# Neural-network predictions for known or invented materials (not simulated directly)

ML-r2SCAN+rVV10 gives orthorhombic NaAcI₄ (Pmmn, orthorhombic) a shear modulus of 7.7 GPa. ML-r²SCAN predicts that ScErZrCu (P4mm) has a shear modulus of 37.8 GPa. ML-r2SCAN+rVV10 gives monoclinic Se₂₀H₁₂Ag₂O₄ (C2/c, monoclinic) a shear modulus of 6.3 GPa. ML-r2SCAN+rVV10 gives orthorhombic Rb₅InSe₄ (Pbca, orthorhombic) a shear modulus of 6.7 GPa. ML-r²SCAN gives tetragonal FCo₂P₂ (P4/nmm, tetragonal) a shear modulus of 66 GPa. ML-r2SCAN+rVV10 predicts that Ca2PbS3 (Cmcm) has a shear modulus of 31.7 GPa. ML-r²SCAN predicts that orthorhombic Li₃Ga₇N₈ (Pmc2₁, orthorhombic) has a shear modulus of 99 GPa. ML-GGA-PBEsol predicts that cubic SnZrCo₄ (F4̄3m, cubic) has a shear modulus of 73 GPa. ML-r²SCAN predicts that hexagonal Sc₃CuPt₂Sn₃ (P6̄2m, hexagonal) has a shear modulus of 57 GPa. ML-r²SCAN gives monoclinic KCaWReO₈ (P2/c, monoclinic) a shear modulus of 20.3 GPa. ML-r2SCAN+rVV10 predicts that trigonal Y₂In₂Se₅ (P3̄m1, trigonal) has a shear modulus of 16.2 GPa. ML-r²SCAN gives rhombohedral Ag₆Zn₃Ge₅Te₁₂ (R3, rhombohedral) a shear modulus of 16.0 GPa. ML-r2SCAN+U gives monoclinic Cr₄Si₂O₇Cl₂ (Pc, monoclinic) a shear modulus of 30.3 GPa. ML-r²SCAN predicts that Sc5Ta35Sb8Ir14Pd2 (P-4m2) has a shear modulus of 91 GPa. ML-r²SCAN predicts that Ta2Pd6Au (C2/m) has a shear modulus of 75 GPa. ML-r²SCAN gives Na8Ca3Ni3O10 (P4/mbm) a shear modulus of 38.3 GPa.